Estimated by a model fitted to DFT

cubic Pd(110) on a rhombohedral YI₃(0001) substrate
functional: ML-estimated r²SCAN+rVV10
remark: this method failed a lab check: work of separation
W_sep: 0.9 J m⁻²

Fm-3m Pt(100) on P4/mmm MnIr(110)
functional: ML-estimated r²SCAN+rVV10
W_sep: 5.2 J m⁻²

cubic SrTl(110) on a tetragonal BAsO₄(100) substrate
functional: ML-estimated r²SCAN+rVV10
remark: this method failed a lab check: work of separation
W_sep: 1 J m⁻²

cubic Au(111) on a tetragonal CuBS₂(103) substrate
functional: ML-estimated r²SCAN+rVV10
remark: this method failed a lab check: work of separation
W_sep: 0.9 J m⁻²